Mg20Ta3In5As2O40 [P1], at 300 K / ML-DFT (r2SCAN) / lattice thermal conductivity without isotope scattering 6.4 W/(m K)
Ba4V4Ag2Te3O24 [P4/nbm, no. 125], at a temperature of 300 K / ML-DFT (r2SCAN) / lattice thermal conductivity without isotope scattering 1.04 W/(m K)
Sc2GeBr2 [R-3m, no. 166] / ML-r2SCAN+rVV10 / average lattice thermal conductivity κ_L at 300 K without isotope scattering (Boltzmann transport equation, r2SCAN) 6.8 W/(m K)
Ca2InSbN4 [I-42m, no. 121], temperature: 300 / ML-DFT (r2SCAN) / average lattice thermal conductivity κ_L at 300 K without isotope scattering (Boltzmann transport equation, r2SCAN) 16.5 W/(m K)
Cs2MoInO6 [P21/c], at 300 K / ML-DFT (r2SCAN) / lattice thermal conductivity without isotope scattering 1.17 W/(m K)
europium(III) tungstate (Eu2W3O12) [C2/c, no. 15], at a temperature of 300 K / ML-DFT (r2SCAN) / lattice thermal conductivity without isotope scattering 1.86 W/(m K)
Ni2B12H12 [Fm-3], at 300 K / ML-DFT (r2SCAN) / lattice thermal conductivity without isotope scattering 2.10 W/(m K)
Ba3InSb2P5 [P2_1, no. 4], at a temperature of 300 K / ML-DFT (r2SCAN) / lattice thermal conductivity without isotope scattering 1.22 W/(m K)
Sm9Al3ZnMo3O28 [P4mm, no. 99], at a temperature of 300 K / ML-DFT (r2SCAN) / lattice thermal conductivity without isotope scattering 2.45 W/(m K)
Na9CaTa3H2F24 [Fm-3m, no. 225] / ML-DFT (r2SCAN) / average lattice thermal conductivity κ_L at 300 K without isotope scattering (Boltzmann transport equation, r2SCAN) 0.94 W/(m K)
Ca2GaOsO6 [P21/c], at 300 K / ML-DFT (r2SCAN) / lattice thermal conductivity without isotope scattering 6.8 W/(m K)
Ba9HfNb2Sb10Pd7 [I-42m, no. 121], at a temperature of 300 K / ML-DFT (r2SCAN) / lattice thermal conductivity without isotope scattering 1.12 W/(m K)